Estimated by a model fitted to DFT

With ML-predicted r2SCAN, we obtain for As substituting C and migrating via a C vacancy carrying total charge +1 in 4H-SiC a long-range migration barrier of 5.13 eV.
Calculations on the Mg_Hf-W_Hf complex in HfO2 [Pca21] with estimated HSE06 yield a binding energy for Mg_Hf(-2) + W_Hf(-4) → Mg_Hf–W_Hf(-6) of -0.99 eV.
Calculations on the P_Al-Sc_Al pair in θ-Al2O3 with surrogate HSE06 (remark: shallow levels aren't counted) yield a transition level for 0/-2 relative to the VBM of 5.71 eV.